Compound & Space group & System & Method & Ionization potential (IP) [eV] \\
\hline
ordered Cd₀.₅Zn₀.₅S₂ & P2₁/c, #14 & (011) surface plane & ML-r²SCAN & 5.48 \\
CaBiAlO4 & Pnma & (210) surface & ML-r²SCAN & 5.64 \\